Approximate values: calculated results with some random noise added.

The approximate r2SCAN functional places the minimum energy found with respect to the nearest pair for charge -2 and defect–defect distance 5.91 Å for the complex formed by the In vacancy and a Si dopant on an In site in zincblende InP (remark: Si_In–v_In can rearrange into a lower defect) at 0.43 eV.
Checked the approximate r2SCAN+rVV10 with HSE06 band edges n-type barrier height for F-43m CuBr (110) covered by P4/nmm Ta2Se (001) (remark: this method failed a lab check: a barrier's change between two metals on one substrate) and got 0.73 eV.
For a system consisting of single-layer SnSe on a TiTe2 electrode, the approximate r2SCAN+rVV10 energy per unit area to separate the interface into unrelaxed slabs is about 0.3 J m⁻².
As for the complex formed by a F dopant on an O site and a C dopant on an O site in ordered Hf0.5Zr0.5O2 (#7, ordered alloy), the trap level Et − Ev (+/-) with approximate HSE06 comes out at about 2.70 eV.
For the migration barrier for 3D diffusion for the N–vacancy pair moving on the C sublattice in 3C-SiC (#216, q = +1), the approximate HSE06 value is about 3.53 eV.
The approximate HSE06 number for the metastable trap level Et − Ev (+/0) of Sn on Si's site next to interstitial Cu in α-quartz SiO2 (P3221) is about 4.9 eV.
With exchange and correlation described by approximate r2SCAN, the upper bound to the energy barrier for 2D migration in the (2 0 -1) plane for diffusion of interstitial Pd in θ-Al2O3 (#12, q = +2) is 2.86 eV.
What does approximate r2SCAN+rVV10 with HSE06 band edges give for the valence band offset Ev(Bi2O2Se) − Ev(ThO2) of Fm-3m ThO2 (110) covered by I4/mmm Bi2O2Se (103)? 1.1 eV.
Estimated W_sep for an Al (111) coating on Mg-terminated KMgF3 (001) (remark: this method failed a lab check: a work of adhesion's change between two substrates) (approximate r2SCAN+rVV10): 0.65 J m⁻².
What does approximate HSE06 give for the Em in the (0 0 1) plane of diffusion of interstitial S in ordered zincblende In0.5Ga0.5As (#115, q = 0)? about 1.21 eV.
For K migration by the interstitial mechanism in InP (F-43m, zinc-blende, charge +1), the migration barrier for 3D diffusion expected from approximate r2SCAN is 1.69 eV.
Checked the approximate r2SCAN+rVV10 with HSE06 band edges conduction band offset Ec(SrS) − Ec(BaHBr) for Fm-3m SrS(100) on P4/nmm BaHBr(001) and got -0.1 eV.
Density functional theory with approximate HSE06 puts the Em in the (0 0 1) plane for diffusion of interstitial Zn in 4H-SiC (#186, q = +2) at 1.41 eV.
Density functional theory with approximate r2SCAN+rVV10 with HSE06 band edges puts the valence band offset Ev(GaS) − Ev(MoSi2N4) for MoSi2N4/GaS bilayer (remark: this method failed a lab check: barrier for holes) at about -1.01 eV.
The approximate r2SCAN+rVV10 with HSE06 band edges number for the valence band offset Ev(Si3N4) − Ev(CeO2) of Fm-3m CeO2 (111) covered by P63/m Si3N4 (0001) is 2.39 eV.
Turning to La on Ca's site next to Y on Ca's site in CaF2 (Fm-3m) (remark: the host may rearrange around La_Ca–Y_Ca(0)), the approximate HSE06 complex binding energy (positive = bound) for neutral defects amounts to 0.87 eV.
Next is MoxW1−xS2 (x = 0.25)/HfS2 bilayer, where approximate r2SCAN+rVV10 with HSE06 band edges puts the conduction band offset Ec(Mo0.25W0.75S2) − Ec(HfS2) at about 0.7 eV.
For diffusion of interstitial Zn in hexagonal La2O3 (#164, q = +2) (remark: The lowest form's or the saddle's largest moves, in the smaller cell and then in HSE06, add up to over 0.8 Å, so HSE06's value is less sure), approximate r2SCAN gives the Em in the (0 0 1) plane as about 0.4 eV.
